ML estimates:

| formula | symmetry | theory | electron effective mass [m0] |
|---|---|---|---|
| Fr₂NpBr₆ | Fm3̄m | ML-r2SCAN+U | 10.0 |
| LiBiGeSe₄ | F222 | ML-r2SCAN+U | 0.46 |
| La6OsI11 | C2/m | ML-r2SCAN+rVV10 | 4.3 |
| Na₂Ba₃Cr₄F₂₀ | P2₁/c | ML-r2SCAN+U | 21.0 |
| Sr2InBiCu2O7 | Ima2 | ML-r2SCAN | 1.27 |
| CoTe6O13 | P-1 | ML-r2SCAN+U | 4.0 |
| Al2Ga6Te3Ir4SO24 | P-1 | ML-r2SCAN+U | 1.49 |
| Mg₄ZnO₅ | C2/c | ML-r2SCAN+rVV10 | 0.36 |